# Surrogate-model predictions for real and hypothetical materials (not first-principles results)

Ba3Ti3Si22As14 (space group No. 11) was studied in ML-r2SCAN, where its estimated band gap equals 0.04 eV.